Estimates, from a fitted model

ML-estimated transverse sound velocity [km/sec]:
Li<sub>2</sub>Y<sub>6</sub>N<sub>2</sub>O<sub>15</sub>, 3.40
Cs<sub>2</sub>HBr<sub>3</sub>, 1.24
GdI0.03Cl2.97, 1.89
Cu<sub>0.9</sub>Co<sub>0.1</sub>, 2.41
YSbAg, 2.27
Si<sub>2</sub>CS<sub>0.9</sub>Se<sub>0.1</sub>, 4.13
LuCo<sub>0.01</sub>Ni<sub>0.99</sub>Sb (#216), 2.57
LuCo<sub>0.1</sub>Ni<sub>0.9</sub>Sb, 2.58
Mg2Si0.79Sn0.192Ge0.008Sb0.01 (Fm-3m), 4.29
La4Mg6Si7O26, 3.65
SmSbPt, 2.22
Sn<sub>0.8</sub>P<sub>0.2</sub>O<sub>2</sub>, 3.13
ordered Rb<sub>0.25</sub>Na<sub>0.75</sub>I, 1.40
V2BS, 4.89
ZrNiP (#62), 3.65
Ta<sub>2</sub>IrOs (#194), 2.40